We used a machine-learned model to estimate what the named method would give for every value below; these are not calculations or measurements. Some random noise has been added.

Q: What is the surrogate HSE06 pairing energy (isolated neutral defects minus neutral pair, positive if bound) for the Cr_i defect and one Hf atom in an interstitial position on neighbouring sites in zinc-blende GaAs? A: 1.5 eV.
With surrogate HSE06, the pair binding energy for one Se atom in place of a host O atom in the first coordination shell of substitutional Y on the Ge site in rutile GeO2 (remark: all defects neutral) is -0.1 eV.
The surrogate HSE06 binding energy (cost of moving the two defects far apart, all species neutral) for a complex of interstitial vanadium and As on the O sublattice at nearest-neighbour separation in LaAlO3 is 4.5 eV.
In surrogate HSE06, the defect-defect binding energy associated with substitutional H on the O site as a nearest neighbour of the Pt_i defect in β-Ga2O3 (remark: all defects neutral) is 3.9 eV.
Surrogate HSE06 predicts the binding energy for the 1NN complex of N at a site normally held by Se with Mg substituting for Mo in monolayer MoSe2 (remark: all defects neutral) to be 0.9 eV.
Checked the surrogate HSE06 neutral-pair binding energy (positive when the pair is more stable than its separate neutral parts) for Cr at an interstitial site with an interstitial Ag atom as its nearest neighbour in ZnTe and got 0.38 eV.
In the surrogate HSE06 description of a complex of substitutional B on the Si site and the Si vacancy at nearest-neighbour separation in zircon, ZrSiO4, the neutral-pair binding energy (positive when the pair is more stable than its separate neutral parts) is 2.8 eV.
Within the surrogate HSE06 approximation, the neutral-pair binding energy (positive when the pair is more stable than its separate neutral parts) for Nb on the Te sublattice in the first coordination shell of a single Bi atom replacing Mo in monolayer MoTe2 takes the value 1.28 eV.
Q: What is the surrogate HSE06 pair binding energy (neutral charge states, negative if unbound) for the C-on-O substitution paired with the Se-on-O substitution at nearest-neighbour distance in monoclinic HfO2? A: 2.1 eV.
The defect-pair binding energy (all species neutral, positive for attraction) for a vacant O site directly beside a single B atom replacing Cu in cuprite Cu2O, according to surrogate HSE06, is 0.6 eV.
Estimated pair binding strength (energy by which the neutral pair lies below its separate neutral constituents) for the 1NN complex of the Al_i defect with the C-on-O substitution in rutile SnO2 (surrogate HSE06): 2.1 eV.
If you need the neutral complex binding energy for a pair of adjacent defects in wurtzite AlN comprising Mn on the Al sublattice and the H-on-N substitution, surrogate HSE06 gives 1.1 eV.
Within the surrogate HSE06 approximation, the pair binding energy (neutral charge states, negative if unbound) for bulk 2H-WSe2 containing Ni occupying one W site and the Sr-on-W substitution as nearest neighbours takes the value about 0.76 eV.
The surrogate HSE06 result for the defect-pair binding energy of the Ge-on-Y substitution paired with one C atom in place of a host O atom at nearest-neighbour distance in Y2O3 (Ia-3) (remark: all defects neutral) is about 4.5 eV.
Surrogate HSE06 | P at a site normally held by Mo as a nearest neighbour of the Bi-on-Se substitution in monolayer MoSe2 | binding energy (cost of moving the two defects far apart, all species neutral) | 1.24 eV
The short answer is that the surrogate HSE06 pair binding energy for bixbyite In2O3 containing one Na atom in an interstitial position and the Al_i defect as nearest neighbours (remark: all defects neutral) is 0.03 eV.
The surrogate HSE06 value of the pair binding energy for the Sn_Zn substitutional defect and an interstitial Fe atom in adjacent positions in the zinc-blende ZnS lattice (remark: all defects neutral) is 1.0 eV.
